Estimated by a model fitted to DFT

Within ML-DFT-HSE06, tellurium on the arsenic site neighboring the fluorine interstitial (Te_As–F_i) in GaAs is found to have an E_bind ((Te_As–F_i)⁰ formed from Te_As⁺ + F_i⁻, positive if bound) of 0.44 eV.
Cl on Si's site next to interstitial Ni in diamond cubic Si (Fd-3m) was studied in ML-DFT-HSE06, where its E_bind ((Cl_Si–Ni_i)²⁺ formed from Cl_Si²⁺ + Ni_i⁰, positive if bound) equals 0.28 eV.
Lanthanum on the gallium site neighboring the lithium interstitial (La_Ga–Li_i) in monoclinic Ga2O3 was studied in ML-DFT-HSE06, where its E_bind ((La_Ga–Li_i)⁺ formed from La_Ga⁰ + Li_i⁺, positive if bound) equals 0.14 eV.
Within surrogate DFT-HSE06, strontium on the cerium site neighboring the chlorine interstitial (Sr_Ce–Cl_i) in ceria (CeO2) is found to have an E_bind ((Sr_Ce–Cl_i)⁻ formed from Sr_Ce²⁻ + Cl_i⁺, positive if bound) of 0.9 eV.
Within ML-DFT-HSE06, indium on the zinc site neighboring the nitrogen interstitial (In_Zn–N_i) in ZnSe is found to have an E_bind (p-type limit, EF = Ev, positive if bound) of -0.36 eV.
Rhenium on the hafnium site neighboring sulfur on the oxygen site (Re_Hf–S_O) in monoclinic HfO2 was studied in ML-predicted DFT-HSE06, where its E_bind ((Re_Hf–S_O)⁸⁺ formed from Re_Hf³⁺ + S_O⁵⁺, positive if bound) equals -2.36 eV.
F on Si's site next to vanadium (V, which isn't a vacancy) on Si's site in 4H-SiC (P63mc) was studied in ML-predicted DFT-HSE06, where its E_bind (p-type limit, EF = Ev, positive if bound) equals -0.53 eV.
Within ML-DFT-HSE06, fluorine on the oxygen site neighboring the chromium interstitial (F_O–Cr_i) in alpha-quartz SiO2 (#154) is found to have an E_bind ((F_O–Cr_i)⁺ formed from F_O⁺ + Cr_i⁰, positive if bound) of 1.64 eV.
Within ML-predicted DFT-HSE06, titanium on the indium site neighboring tungsten on the indium site (Ti_In–W_In) in bixbyite In2O3 is found to have an E_bind (neutral defects, positive if bound) of -0.51 eV.
Within surrogate DFT-HSE06, strontium on the gallium site neighboring the potassium interstitial (Sr_Ga–K_i) in GaP is found to have an E_bind ((Sr_Ga–K_i)⁰ formed from Sr_Ga⁻ + K_i⁺, positive if bound) of 0.56 eV.
Interstitial Cr next to interstitial vanadium (V, which isn't a vacancy) in alpha-SnO (P4/nmm) was studied in ML-predicted DFT-HSE06, where its E_bind ((Cr_i–vanadium_i)³⁺ formed from Cr_i⁺ + vanadium_i²⁺, positive if bound) equals 0.44 eV.
Within estimated DFT-HSE06, oxygen on the nitrogen site neighboring the chlorine interstitial (O_N–Cl_i) in GaN is found to have an E_bind (neutral defects, positive if bound) of 1.93 eV.
Within ML-estimated DFT-HSE06, hafnium on the strontium site neighboring scandium on the titanium site (Hf_Sr–Sc_Ti) in tetragonal SrTiO3 is found to have an E_bind (n-type limit, EF = Ec, positive if bound) of 0 eV.
Boron on the silicon site neighboring gallium on the silicon site (B_Si–Ga_Si) in sinoite (Si2N2O) was studied in surrogate DFT-HSE06, where its E_bind ((B_Si–Ga_Si)⁺ formed from B_Si⁺ + Ga_Si⁰, positive if bound) equals 0.81 eV.
Copper on the aluminum site neighboring fluorine on the oxygen site (Cu_Al–F_O) in theta-Al2O3 was studied in estimated DFT-HSE06, where its E_bind ((Cu_Al–F_O)⁺ formed from Cu_Al⁰ + F_O⁺, positive if bound) equals 0.54 eV.
Within ML-estimated DFT-HSE06, titanium on the aluminum site neighboring zirconium on the aluminum site (Ti_Al–Zr_Al) in AlAs is found to have an E_bind ((Ti_Al–Zr_Al)⁰ formed from Ti_Al⁰ + Zr_Al⁰, positive if bound) of 0.47 eV.
Carbon on the aluminum site neighboring the hydrogen interstitial (C_Al–H_i) in AlN was studied in ML-predicted DFT-HSE06, where its E_bind ((C_Al–H_i)²⁻ formed from C_Al⁻ + H_i⁻, positive if bound) equals 1.78 eV.
Within ML-DFT-HSE06, Ag on Zn's site next to Na on Zn's site in zinc-blende ZnS (F-43m) is found to have an E_bind (neutral defects, positive if bound) of 0.55 eV.
Al on Cu's site next to a vacancy of O in Cu2O (Pn-3m) was studied in estimated DFT-HSE06, where its E_bind ((Al_Cu–V_O)²⁺ formed from Al_Cu²⁺ + V_O⁰, positive if bound) equals -0.35 eV.
Sb on Zr's site next to Ti on Hf's site in HfZrO4 (Pc) (an ordered alloy) was studied in ML-estimated DFT-HSE06, where its E_bind ((Sb_Zr–Ti_Hf)²⁻ formed from Sb_Zr⁻ + Ti_Hf⁻, positive if bound) equals 0.08 eV.
The carbon self-interstitial neighboring the fluorine interstitial (C_i–F_i) in diamond (C) was studied in ML-DFT-HSE06, where its E_bind (n-type limit, EF = Ec, positive if bound) equals 0.66 eV.
Within surrogate DFT-HSE06, titanium on the molybdenum site neighboring tungsten on the molybdenum site (Ti_Mo–W_Mo) in molybdenite (MoS2) (#194) is found to have an E_bind ((Ti_Mo–W_Mo)⁻ formed from Ti_Mo⁻ + W_Mo⁰, positive if bound) of -0.1 eV.
Within ML-DFT-HSE06, hafnium on the zirconium site neighboring the cobalt interstitial (Hf_Zr–Co_i) in monoclinic ZrO2 (#14) is found to have an E_bind (neutral defects, positive if bound) of 0.04 eV.
Boron on the titanium site neighboring niobium on the titanium site (B_Ti–Nb_Ti) in rutile TiO2 was studied in ML-DFT-HSE06, where its E_bind ((B_Ti–Nb_Ti)²⁺ formed from B_Ti⁺ + Nb_Ti⁺, positive if bound) equals 0.16 eV.